{"formula": "YNbCo", "sg": "I4/mmm", "case": "V_Y^{0}, under yttrium-rich conditions", "xc": "ML-r2SCAN", "E_form [eV]": 3.2}